crystal & space group & functional & mean electron effective mass [m_e] \\
\hline
TiV(PO4)3 & R-3 & ML-r²SCAN+U & 4.0 \\
Sr$_4$CdRe$_2$O$_{12}$ & R$\bar{3}$m, no. 166 & ML-r²SCAN & 2.26 \\
Be2CdGa3Se6 & Cc & ML-r²SCAN+rVV10 & 0.40 \\
LaBi$_3$Zr$_3$O$_{12}$ & Pc, no. 7 & ML-r²SCAN & 0.83 \\
Rb$_{12}$Sb$_4$SBr$_5$ & C2/m, no. 12 & ML-r²SCAN+rVV10 & 0.94 \\
KNaCuAsO$_4$ & I$\bar{4}$, no. 82 & ML-r²SCAN, without spin-orbit coupling, over all directions & 0.46 \\
Y$_2$FeV(Nb$_2$O$_7$)$_2$ & P1, no. 1 & ML-r²SCAN+U & 7.1 \\
C$_{12}$H$_{13}$BrO & Cc, no. 9 & ML-r²SCAN+rVV10 & 5.8 \\
Rb$_2$ZnPH & P2$_1$/m, no. 11 & ML-r²SCAN+rVV10 & 0.58 \\
KZrAsSe & R3m & ML-r²SCAN & 0.57 \\
PbAl$_2$O$_4$ (lead aluminate) & Ama2, no. 40 & ML-HSE06 with spin-orbit coupling where it matters, over all directions & 0.91 \\
Rb$_2$Ge$_2$Se$_5$ & C2/c, no. 15 & ML-r²SCAN+rVV10 & 0.73 \\
Cu$_2$FeTmO$_6$ & P1, no. 1 & ML-r²SCAN+U & 2.00 \\
Cs$_3$K$_{21}$Co$_8$Br$_{40}$ & C2, no. 5 & ML-r²SCAN+U+rVV10 & 45 \\
Ca$_7$ZnMo$_8$O$_{32}$ & P1, no. 1 & ML-r²SCAN & 6.4 \\
La$_6$PtBr$_{10}$ & P$\bar{1}$, no. 2 & ML-r²SCAN+rVV10 & 2.35 \\
Sb$_3$AsSe$_6$ & Cmc2$_1$, no. 36 & ML-r²SCAN+rVV10 & 0.52 \\
C$_{21}$H$_{14}$N$_4$ & P$\bar{1}$, no. 2 & ML-r²SCAN+rVV10 & 5.9 \\
CdV$_4$(PO$_4$)$_6$ & P$\bar{1}$, no. 2 & ML-r²SCAN+U & 12.6 \\
Na$_2$TlCoO$_4$ & I$\bar{4}$2m, no. 121 & ML-r²SCAN+U & 0.48 \\
EuPtNbO$_6$ & P$\bar{3}$1c, no. 163 & ML-r²SCAN & 19.3 \\
MnV$_5$TeO$_{12}$ & R3m, no. 160 & ML-r²SCAN+U & 11.6 \\
Cs$_2$NiSe$_{16}$ & P42$_1$2, no. 90 & ML-r²SCAN+rVV10 & 1.54 \\
AgBe2BiO4 & R-3m & ML-r²SCAN, without spin-orbit coupling, over all directions & 0.57 \\
BaCu$_2$HfS$_4$ & I222, no. 23 & ML-r²SCAN & 0.85 \\
C$_{16}$H$_{11}$MnN$_4$O$_3$ & P$\bar{1}$, no. 2 & ML-r²SCAN+rVV10 & 8.9 \\
AlH$_2$PO$_3$ & Pna2$_1$, no. 33 & ML-r²SCAN & 1.67 \\
orthorhombic potassium sulfocyanide & - & ML-r²SCAN & 1.07 \\
Rb$_6$Cu$_3$Rh$_2$F$_{17}$ & P3, no. 143 & ML-r²SCAN & 7.4 \\
RbGdMnSe$_3$ & Cmcm, no. 63 & ML-r²SCAN+rVV10 & 5.3 \\
C28H26F4O4 & P-1 & ML-r²SCAN+rVV10 & 7.3 \\
SnMg$_2$ZnF$_8$ & P$\bar{1}$, no. 2 & ML-r²SCAN & 0.97 \\